The numbers that follow are not calculations or measurements: all are machine-learned estimates of what the specified method would give. Some random noise has been added.

Entry for Ca occupying one Si site and Mn at an interstitial site in adjacent positions in the 3C-SiC lattice: ML-HSE06 pair binding strength (energy by which the neutral pair lies below its separate neutral constituents) = 2.92 eV.
Modelling a defect pair in WS2 (P63/mmc) with the Ni-on-W substitution next to the Mn interstitial with ML-HSE06, one finds that the pair stabilization energy (energy saved by combining two neutral defects into a neutral complex) is 3.4 eV.
Estimated pair binding strength (energy by which the neutral pair lies below its separate neutral constituents) for the 1NN complex of Bi substituting for Ga with the Ga monovacancy in InGaZnO4 (P2/m) (ML-HSE06): 3.9 eV.
For a defect pair in zircon, ZrSiO4 with an interstitial vanadium atom next to H on the O sublattice (remark: all defects neutral), we find the ML-HSE06 pair binding energy to be 1.5 eV.
Using ML-HSE06, we find that the neutral binding energy (referenced to the two isolated neutral defects, positive if pairing is favoured) for substitutional Cl on the O site directly beside substitutional Sb on the Ti site in SrTiO3 is -0.1 eV.
The ML-HSE06 result for the defect-defect binding energy of an interstitial H atom directly beside Ta occupying one W site in bulk 2H-WSe2 (remark: all defects neutral) is about 1.3 eV.
The predicted binding energy (drop in energy from two distant neutral defects to one neutral pair) for the 1NN complex of the S interstitial with a single Zr interstitial in AlN (P63mc), using ML-HSE06, is 4.07 eV.
The short answer is that the ML-HSE06 binding energy (energy released when two neutral defects form a neutral pair) for interstitial Zr next to H occupying one O site in Si2N2O (Cmc21) is 2.3 eV.
The binding energy (cost of moving the two defects far apart, all species neutral) that ML-HSE06 assigns to monolayer MoSe2 in which a vacant Mo site has captured an adsorbed Co atom is about 4.6 eV.
Note on Ge occupying one W site and an interstitial Cl atom side by side in bulk 2H-WS2: binding energy (energy released when two neutral defects form a neutral pair) with ML-HSE06 is 1.3 eV.
Entry for the first-neighbour pair formed by P substituting for Al and Si substituting for O in Al2O3 (R-3c): ML-HSE06 neutral binding energy (referenced to the two isolated neutral defects, positive if pairing is favoured) = 5.56 eV.
For a system consisting of the 1NN complex of a single Li interstitial with an extra Pt atom between lattice sites in ZrSiO4 (I41/amd), the ML-HSE06 neutral binding energy (referenced to the two isolated neutral defects, positive if pairing is favoured) is 1.46 eV.
ML-HSE06 | a complex of substitutional P on the C site and Zr at an interstitial site at nearest-neighbour separation in SiC (P63mc) | defect-pair binding energy (all species neutral, positive for attraction) | 1.05 eV
For hexagonal La2O3 containing interstitial C and Sb on the La sublattice as nearest neighbours, we find the ML-HSE06 binding energy (energy released when two neutral defects form a neutral pair) to be 4.0 eV.
The entry for a defect pair in SiC (P63mc) with substitutional Sc on the Si site next to an interstitial N atom records the ML-HSE06 neutral-pair binding energy (positive when the pair is more stable than its separate neutral parts) as 1.03 eV.
As for the Ru_Mo substitutional defect in the first coordination shell of interstitial Pd in MoS2 (P63/mmc) (remark: all defects neutral), the defect-pair binding energy with ML-HSE06 comes out at 0.8 eV.
